Surrogate-model predictions for possibly hypothetical materials (not first-principles results):

Crystal, Space group, Case, Theory, Remark, Result
Pt15Bi16Zn5Er4, "C2/m, monoclinic", -, ML-DFT-r2SCAN, -, ΔH_f -0.5 eV/atom
monolayer InSe in contact with TaN(110), -, -, ML-r²SCAN+rVV10, -, work of separation without relaxation 4.0 J/m^2
La2OS2(11-1) slab, "P21/c, monoclinic", -, ML-DFT-r2SCAN, -, surface energy per unit area 0.7 J/m^2
CoRaF6, "C2/m, monoclinic", -, ML-r²SCAN+U, -, predicted band gap 2.1 eV
K3Ca8In2As9, Cmce, "As and K on each other's sites, charge: 0", ML-DFT-r2SCAN, -, site-exchange energy for two neighboring atoms 2.8 eV
"P63/m Si3N4(10-10) on P-4m2 AlInP2(112) [zincblende (110)], fit 2", -, -, ML-r²SCAN+rVV10 with HSE06 band edges, -, valence band offset (Si3N4 relative to AlInP2) -1.1 eV
NOAsF6, "R3, rhombohedral", -, ML-r²SCAN+rVV10, -, hole effective mass m_p* 26 m₀
a-Ge24As11Ta60Se5, -, -, ML-DFT-r2SCAN, a learned potential made the glass, dielectric constant κ (static) 19
MgHfP2O8, "C2/m, monoclinic", -, ML-DFT-r2SCAN, -, static k value 10
YGaTe5, "I-4, tetragonal", -, ML-DFT-HSE06, -, predicted band gap 1.0 eV
Y5Ge3, "P63/mcm, hexagonal", "Y_i diffusion, path: the easiest", ML-r²SCAN on a learned potential's paths, -, migration energy barrier 0.7 eV
"Fe3Si on top of Si(111), with interfacial Pt", -, -, ML-DFT-r2SCAN, -, specific interfacial energy 1.1 J/m^2